Machine-learning estimates, not calculations

[ML-predicted r2SCAN+rVV10] tetragonal La2O2Te(101) with a hexagonal Zr5Ge3(0001) overlayer (remark: this method failed a lab check: work of separation): work of separation (WoS) = 1.65 J/m^2
[ML-predicted r2SCAN+rVV10] cubic MgAg(100) with a cubic BaNbO3(100) overlayer: work of separation (WoS) = 1.21 J/m^2
[ML-predicted r2SCAN+rVV10] β-W(110) with a fcc Pt(100) overlayer: work of separation (WoS) = 6.25 J/m^2
[ML-predicted r2SCAN+rVV10] Pt3Sn(111)/4H-structured SiC(11−20) stack (remark: this method failed its lab check): interfacial cleavage energy = 3.32 J/m^2
[ML-predicted r2SCAN+rVV10] cubic LiZn(110) with a cubic VN(100) overlayer: work of separation (WoS) = 1.54 J/m^2
[ML-predicted r2SCAN+rVV10] Sr(111) on CaTiO3(001) (orthorhombic perovskite structure) (remark: this method failed a lab check: a work of adhesion's change between two substrates): interfacial cleavage energy = 1.04 J/m^2
[ML-predicted r2SCAN+rVV10] tetragonal Mo5Ge3(100) with a β-W(110) overlayer: work of separation (WoS) = 3.92 J/m^2
[ML-predicted r2SCAN+rVV10] tetragonal MoO2(001) with a tetragonal Nb4N5(001) overlayer: work of separation (WoS) = 2.66 J/m^2
[ML-predicted r2SCAN+rVV10] hcp Os(10-10) with a fcc Cu(100) overlayer: work of separation (WoS) = 4.16 J/m^2
[ML-predicted r2SCAN+rVV10] tetragonal AlInAs2(112) [zincblende (110)] with a cubic BAs(110) overlayer: work of separation (WoS) = 1.3 J/m^2
[ML-predicted r2SCAN+rVV10] orthorhombic CoGe2(201) with a B2 TbMg(100) overlayer: work of separation (WoS) = 3.09 J/m^2
[ML-predicted r2SCAN+rVV10] P-6m2 WC(10-11) on I-43d Cu15Si4(110): work of separation (WoS) = 3.92 J/m^2
[ML-predicted r2SCAN+rVV10] Pm-3m ScPt(110) on Fm-3m Ni(111): work of separation (WoS) = 3.63 J/m^2
[ML-predicted r2SCAN+rVV10] cubic FeSi(100) with an orthorhombic FeAl3Si2(001) overlayer (remark: this method failed a lab check: work of separation): work of separation (WoS) = 4.25 J/m^2
[ML-predicted r2SCAN+rVV10] orthorhombic Pd7Se4(010) with a cubic ScS(100) overlayer: work of separation (WoS) = 2.04 J/m^2
[ML-predicted r2SCAN+rVV10] cubic SrF2(111) with a tetragonal MoO2(100) overlayer (remark: this method failed a lab check: work of separation): work of separation (WoS) = 0.47 J/m^2
[ML-predicted r2SCAN+rVV10] Fm-3m Co2MnGa(110) on I-42d AgInS2(110) (remark: this method failed a lab check: work of separation): work of separation (WoS) = 1.89 J/m^2
[ML-predicted r2SCAN+rVV10] Na(110)/graphite-structured C(0001) stack (remark: this method failed its lab check): interfacial cleavage energy = 0.42 J/m^2
[ML-predicted r2SCAN+rVV10] marcasite-type CuSe2(001) with a hexagonal Co(10-10) overlayer: work of separation (WoS) = 2.62 J/m^2
[ML-predicted r2SCAN+rVV10] Pt(111)/baddeleyite-structured ZrO2(111) stack (remark: this method failed a lab check: a work of adhesion's change between two substrates): interfacial cleavage energy = 1.24 J/m^2
[ML-predicted r2SCAN+rVV10] Cmcm ZrTe5(010) on Fm-3m LiF(100) (remark: this method failed a lab check: work of separation): work of separation (WoS) = 0.16 J/m^2
[ML-predicted r2SCAN+rVV10] orthorhombic Y3Ge5(010) with an orthorhombic Ag3Sn(001) overlayer: work of separation (WoS) = 1.41 J/m^2
[ML-predicted r2SCAN+rVV10] tetragonal MoSi2(101) with a tetragonal V3B2(110) overlayer: work of separation (WoS) = 4.49 J/m^2
[ML-predicted r2SCAN+rVV10] trigonal MgBe2N2(0001) with an orthorhombic TiGe2(010) overlayer (remark: this method failed a lab check: work of separation): work of separation (WoS) = 0.8 J/m^2
[ML-predicted r2SCAN+rVV10] B2 HoRh(110) with a tetragonal Nb4O5(100) overlayer: work of separation (WoS) = 3.47 J/m^2
[ML-predicted r2SCAN+rVV10] tetragonal ZnCN2(110) with a tetragonal CoPt(100) overlayer (remark: this method failed a lab check: work of separation): work of separation (WoS) = 1.11 J/m^2
[ML-predicted r2SCAN+rVV10] Fm-3m Th(100) on Fm-3m NaCl(100) (remark: this method failed a lab check: work of separation): work of separation (WoS) = 0.31 J/m^2